This document contains no calculations or measurements, only machine-learned estimates of what each named method would give. Some random noise has been added.

In the case of Cu(Ga)-N(As) in cubic GaAs, the association energy for neutral defects (positive means attraction) from surrogate HSE06 is 0.60 eV.
Next is substitutional O on the Se site adjacent to B at a site normally held by W in single-layer WSe₂ (remark: all defects neutral), where surrogate HSE06 puts the defect-pair binding energy at about 0.4 eV.
Entry for Ni on La's site next to interstitial Ta in hexagonal La2O3 (P-3m1): surrogate HSE06 binding energy of the complex (neutral pair from neutral constituents, isolated defects minus complex) = about 4.9 eV.
In this work, the binding energy (positive if they attract) (between neutral defects) for Fe on Hf's site next to interstitial Al in HfZrO4 (Pc, an ordered alloy) at the surrogate HSE06 level is 6.5 eV.
The table lists the surrogate HSE06 pair binding energy for neutral defects (positive means attraction) for a Ca_Ga-C_i pair in GaN as 1.2 eV.
Surrogate HSE06 | a tellurium-on-oxygen substitution next to a sulfur interstitial defect (Te_O–S_i) in C-type Sc2O3 | binding energy (positive if they attract) (between neutral defects) | 1.50 eV
Method: surrogate HSE06; property: binding energy (positive if they attract) (between neutral defects); structure: As substituting for O adjacent to Li substituting for Ge (As_O–Li_Ge) in quartz-type germanium(IV) oxide; value: 7.7 eV.
Result for Au on Al's site next to Au on La's site in rhombohedral LaAlO3 (R-3c), surrogate HSE06 level, complex binding energy (neutral defects, positive if bound): about 0.8 eV.
For the Pd-vacancy pair (Pdᵢ–V_C) in 3C-silicon carbide (F4̄3m), we find the surrogate HSE06 E_b for neutral pair from neutral constituents (positive means attraction) to be 6.54 eV.
